Wherever a method is named below, the value is a machine-learned estimate of what it would give, not a calculation or measurement. Some random noise has been added.

The binding energy for neutral pair from neutral constituents (positive if bound) obtained with estimated HSE06 for a pair made of a Ca-on-In substitution and a H-on-O substitution in cubic In2O3 is 1.24 eV.
Estimated HSE06 predicts the incremental interstitial binding energy for one copper atom in an interstitial position bound to a single Bi3V defect in diamond-cubic Ge (Fd-3m) (remark: all defects neutral) to be 1.8 eV.
Within estimated r2SCAN, the segregation energy (negative when the best interface site is more stable than a site inside the semiconductor) for a single niobium interstitial at the interface between ZrSi2 (C49) and Ge(111) (remark: an idealized interface) comes to -2.81 eV.
Modelling P on Ge's site next to interstitial W in zinc-blende SiGe (F-43m, an ordered alloy) with estimated HSE06, one finds that the binding energy (positive if they attract) (between neutral defects) is 0.63 eV.
Entry for the Ag(001)/MoB2(10-14) (rhombohedral MoB2 structure) junction incorporating oxygen at a dose of 1.1e15 cm^-2 (remark: this method has passed no lab check, and failed one on pairs that react): estimated r2SCAN+rVV10 relaxed interfacial work of separation = 1.2 J/m2.
Estimated pairing energy for neutral defects (positive = bound) for W on B's site next to interstitial Ni in cubic BAs (F-43m) (estimated HSE06): 1.5 eV.
Estimated HSE06 puts the pairing energy (energy cost of separating the pair) for neutral defects for the Al(Ge)-Fe(i) complex in diamond-cubic germanium (#227) at about 1.0 eV.
Entry for Bi(0001) on Mo2N(100) (anti-anatase structure) with sulfur impurities at 8.9e14 cm⁻² where the two meet (remark: this method has passed no lab check, and failed one on pairs that react): estimated r2SCAN+rVV10 relaxed film-substrate work of separation = about 0.3 J/m2.
This section concerns an interstitial silver atom at the junction of Tm and SiGe(001) (remark: an idealized interface), whose dopant segregation energy in estimated r2SCAN is -2.3 eV.
The estimated r2SCAN dopant segregation energy (best interface site relative to the semiconductor interior, negative if the interface is preferred) for molybdenum at an interstitial site placed at the VIr-on-Si(111) interface (remark: an idealized interface) is -1.53 eV.
The estimated r2SCAN functional places the relaxed interfacial work of separation for La(111) on HfC(001) (rock salt structure) with hydrogen at 1.14 monolayer coverage trapped beneath the film (remark: not checked against measurements) at 1.68 J/m2.
The entry for the aluminum interstitial trapped by a dopant-vacancy complex of composition In2V in diamond-cubic germanium (remark: all defects neutral) records the estimated HSE06 incremental interstitial binding energy as about 3.41 eV.
With estimated HSE06, the pair binding energy (neutral defects, positive = bound) for O on the Sb site complexed with Ti in an interstitial position in zinc-blende GaSb is about 2.29 eV.
Our estimated r2SCAN estimate of the relaxed separation work (lower of the values for leaving the impurity on the film or on the substrate) for a film of Cu(111) on NiSi(011) (MnP structure) with 5.3 nitrogen atoms per square nanometre at the interface (remark: not checked against measurements) is 1.94 J/m2.
The work of adhesion (energy per area to part the interface into relaxed surfaces, leaving the impurity where the energy is lower) obtained with estimated r2SCAN+rVV10 for Cu(111) deposited over 11.8 atoms of boron per square nanometre on Cu2O(111) (cuprite structure) (remark: this method failed a lab check: a work of adhesion's change between two substrates) is about 2.12 J/m2.
